1. amorphous SnAsTe (atomic ratio Sn:As:Te = 18:45:37): ML-r2SCAN+rVV10 (remark: a learned potential made the glass) formation energy 0.04 eV/atom
2. amorphous SiN:H (79 at.% Si, 12 at.% N and 9 at.% H, mass density 2.346 g cm⁻³): ML-r2SCAN+rVV10 (remark: a learned potential made the glass) formation energy 0.03 eV/atom